# Neural-network predictions for known or invented materials (not first-principles results)

Ga4GeO4 [No. 86]
functional: ML-r²SCAN
F_vib(200 K): 43.3 meV/atom

Fm-3m Co2FeAl(111) on I41md NbAs(001)
functional: ML-r2SCAN+rVV10
contact potential difference: 0.01 eV

Ta2AuCuTe4 [No. 164]
functional: ML-r²SCAN
reflectance at 550 nm: 38.4 %

SrNb4SiSn4 [P21/c]
functional: ML-r²SCAN
real dielectric function ε_1(633 nm): 6.7

Au3TiB4 [No. 176]
functional: ML-r²SCAN
arithmetic mean of the phonon frequencies: 354 cm⁻¹

In2Eu3Sr2 [No. 5]
functional: ML-r²SCAN
volume: 39.0 A^3/atom

cubic V3Si(100) on top of tetragonal TeO2(101)
functional: ML-r2SCAN+rVV10
interface dipole Δ: -0.57 eV

SrTiV2O8 [No. 12]
functional: ML-r2SCAN shifted to the HSE06 gap
α at 589 nm (direct transitions only): 0.0 per μm